Learned estimates of DFT results for known or invented materials (not calculations).

ML-r²SCAN+SOC gives CaKHCl2 [P4/nmm, #129] a coefficient α of the SOC-induced valence-band spin splitting of 0.0000 eV Å.
ML-r²SCAN+SOC gives Rb2PdS2 [Immm] a coefficient α of the SOC-induced valence-band spin splitting of 0.0000 eV Å.
ML-r²SCAN+SOC predicts that Si17H14N2O4 [P-1, #2] has a coefficient α of the SOC-induced valence-band spin splitting of 0.0000 eV Å.
ML-r²SCAN+SOC predicts that AuDySrTe3 [P3, #143] has a coefficient α of the SOC-induced valence-band spin splitting of 0.4171 eV Å.
ML-r²SCAN+SOC predicts that InCrNbO7 [P-3] has a coefficient α of the SOC-induced valence-band spin splitting of 0.0000 eV Å.
ML-r²SCAN+SOC predicts that Ti3Ge2Mo4N12 [R-3, #148] has a coefficient α of the SOC-induced valence-band spin splitting of 0.0000 eV Å.
ML-r²SCAN+SOC predicts that Ba3SO6 [Fm-3m, #225] has a coefficient α of the SOC-induced valence-band spin splitting of 0.0000 eV Å.
ML-r²SCAN+SOC predicts that Mg2CsF5 [P63/mmc, #194] has a coefficient α of the SOC-induced valence-band spin splitting of 0.0000 eV Å.
ML-r²SCAN+SOC gives Pb4Tl3LiI12 [R-3, #148] a coefficient α of the SOC-induced valence-band spin splitting of 0.0000 eV Å.
ML-r²SCAN+SOC gives CaTiP2O8 [C2/c, #15] a coefficient α of the SOC-induced valence-band spin splitting of 0.0000 eV Å.
ML-r²SCAN+SOC predicts that CsCuICl [Pm-3m] has a coefficient α of the SOC-induced valence-band spin splitting of 0.0000 eV Å.
ML-r²SCAN+SOC predicts that Pb2CsF5 [Immm, #71] has a coefficient α of the SOC-induced valence-band spin splitting of 0.0000 eV Å.